Within ML-r2SCAN+rVV10, C₁₆H₂₆O₂S₂ in P1̄, no. 2 is found to have an energy of the next conduction band above the lowest one of 0.3 eV.
Within ML-DFT (r2SCAN), PtGa₂O₅ in C2/m, no. 12 is found to have an energy of the next conduction band above the lowest one of 0.6 eV.